{"formula": "orthorhombic YZrCu10", "sg": "Pmmm", "xc": "ML-r²SCAN", "ħω_p [eV]": 4.64}
{"formula": "Ge0.86S0.08As0.06 glass", "xc": "ML-r2SCAN+rVV10", "remark": "a learned potential made the glass", "formation energy per atom [eV per atom]": 0.14}